Estimated by a model fitted to DFT

ML-r2SCAN+rVV10 predicts that a Tb(10-11)/YH₂(110) stack has a work of separation of 1.8 J/m².

ML-r2SCAN+rVV10 gives Pm-3m YB6(111) on R-3m B13C2(0001) a work of separation of 3.5 J/m².

ML-r2SCAN+rVV10 gives a Nb₃B₄(001)/Nb₃Te(110) stack a work of separation of 5 J/m².

ML-r2SCAN+rVV10 predicts that the NiGe(210) (MnP type)–Zr(0001) interface (remark: this method has passed no lab check, and failed one on pairs that react) has a work of separation of 3.4 J/m².

ML-r2SCAN+rVV10 predicts that a Rh(100)/Co₂AlSi₂(0001) stack has a work of separation of 4.8 J/m².

ML-r2SCAN+rVV10 predicts that the SiC(10−10) (4H structure)–Pd(111) interface (remark: this method failed its lab check) has a work of separation of 3.6 J/m².

ML-r2SCAN+rVV10 gives a Ru(10-11)/LiI(100) stack (remark: this method failed a lab check: work of separation) a work of separation of 0.9 J/m².

ML-r2SCAN+rVV10 gives P6/mmm YB2(10-11) on C2/m In2Ge2O7(110) (remark: this method failed a lab check: work of separation) a work of separation of 2.7 J/m².